Surrogate-model predictions:

Crystal, Space group, Case, Theory, Remark, Result
K4NaLi3O4, Cm, -, ML-r2SCAN+rVV10, -, shear modulus 19.5 GPa
"Er5Si3 on Si(001), with segregated Te", -, -, ML-r2SCAN meta-GGA, -, interface energy 0.34 J/m²
ZrMn5Al7, Imm2, -, ML-r2SCAN meta-GGA, -, plasma frequency 1.86 eV
SiAs (silicon arsenide), C2/m, point defect C_As, ML-r2SCAN+rVV10 with HSE06 band edges, further charges may be stable, transition level above valence band (0/-1) 0.32 eV